Machine-learning estimates, not calculations

Task: estimate the estimated r2SCAN+rVV10 result for the LaRh2 (110)/Ru2Si (010) interface.
Answer: work of separation 3.73 J/m²

Task: estimate the estimated r2SCAN+rVV10 result for the KZnF3 (110)/Bi2O2Te (103) interface.
Answer: work of separation 0.57 J/m²

Task: estimate the estimated r2SCAN+rVV10 result for the HfIr3 (111)/Zr3O (0001) interface.
Answer: work of separation 5.4 J/m²

Task: estimate the estimated r2SCAN+rVV10 result for the NdMg2 (110)/LaRh (010) interface.
Answer: work of separation 1.49 J/m²

Q: What does estimated r2SCAN+rVV10 give for the NbP (103)/KErTe2 (0001) interface (remark: this method failed a lab check: work of separation)?
A: The work of separation is 0.35 J/m².

Q: What does estimated r2SCAN+rVV10 give for Im-3m Cr(111) on P63mc Ru7B3(0001)?
A: The work of separation is 5.33 J/m².

Q: What does estimated r2SCAN+rVV10 give for the Nb2AlC (0001)/ZnGeP2 (101) interface (remark: this method failed a lab check: work of separation)?
A: The work of separation is 3.25 J/m².

Task: estimate the estimated r2SCAN+rVV10 result for I4/mcm Zr2Ni(101) on P-3m1 Ag2F(10-10).
Answer: work of separation 3.47 J/m²

Q: What does estimated r2SCAN+rVV10 give for Pm-3m PrHg(100) on P4/nmm BiOCl(001) (remark: this method failed a lab check: work of separation)?
A: The work of separation is 1.4 J/m².

Q: What does estimated r2SCAN+rVV10 give for the YTaO4 (010)/Ca (001) interface (remark: this method failed a lab check: a work of adhesion's change between two substrates)?
A: The work of separation is 1.05 J/m².

Task: estimate the estimated r2SCAN+rVV10 result for the Re (10-10)/PtAl (110) interface.
Answer: work of separation 3.74 J/m²

Q: What does estimated r2SCAN+rVV10 give for P63/mmc AuSn(0001) on I41/amd Sn(110)?
A: The work of separation is 1.79 J/m².